Surrogate-model predictions

## rock-salt MgO, one Cl atom in place of a host O atom and substitutional Li on the Mg site side by side
ML-HSE06 results
binding energy (positive if they attract) (Cl_O(+1) + Li_Mg(0) → Cl_O–Li_Mg(+1)): 0.75 eV

## HfZrO4 in Pc, Ti_Zr substitutional defect and substitutional Al on the Hf site side by side, an ordered alloy
surrogate HSE06 results
binding energy for Al_Hf(-1) + Ti_Zr(-2) → Al_Hf–Ti_Zr(-3): -0.14 eV